Machine-learning estimates for materials that may not exist.

ML-r²SCAN+U run on Co₆O₇Cl₅ (C2) finished: G-modulus = 27 GPa
ML-r²SCAN+rVV10 run on Ba3Se2S (C2/c) finished: hole effective mass = 1.0 mₑ
ML-DFT-r2SCAN run on Sc₅TeRh₄ (R3̄m), (101̄7) surface plane finished: E_vac − E_F = 3.6 eV
ML-r²SCAN+rVV10 run on RbLaS₂(0001) deposited on Ge(110) (remark: this method failed a lab check) finished: work per unit area to separate the interface into two free surfaces = 0.3 J m⁻²
ML-DFT-r2SCAN run on SrIr (Fdd2), (Ir_Sr + Sr_Ir) defect complex, charge: 0 finished: formation energy of a pair of neighbouring anti-site defects = 4.7 eV
ML-r²SCAN+rVV10 run on F-43m GaP(110) on C2/m AlNbO4(001) (remark: this method failed a lab check) finished: work per unit area to separate the interface into two free surfaces = 0.4 J m⁻²
ML-r²SCAN+U run on Li₃Fe₂F₇ (C2/c) finished: G-modulus = 27 GPa
ML-r²SCAN+rVV10 run on Au₂IrO₅ (Pc) finished: formation energy per atom = -0.4 eV atom⁻¹
ML-r²SCAN+rVV10 run on YCoTe (F4̄3m), (110) surface plane finished: ionization potential = 3.4 eV
ML-r²SCAN+rVV10 run on Sc7Cl12 (R-3) finished: hole effective mass = 7 mₑ
ML-DFT-HSE06 run on Cs₂NiTe₃ (P2₁/m) finished: predicted bandgap energy = 1.1 eV
ML-DFT-r2SCAN run on Ce₃YAu₈In₄ (R3̄m) finished: predicted bandgap energy = 0.0 eV
ML-DFT-r2SCAN run on ZnAl2S4 (I-4), neutral Al vacancy, Al-rich finished: formation energy = 6.4 eV
ML-r²SCAN+rVV10 with HSE06 band edges run on monolayer ZrSe2 on As(01-12) (remark: this method failed a lab check) finished: Schottky barrier to the conduction band = 0.2 eV
ML-DFT-HSE06 run on BaMnGa2AlAs3S2 (R3m) finished: formation energy per atom = -0.9 eV atom⁻¹
ML-DFT-r2SCAN run on Th₄Al₂Si₂Mo₅ (Cmmm), (Th_Al + Al_Th) defect complex, charge: 0 finished: formation energy of a pair of neighbouring anti-site defects = 2.0 eV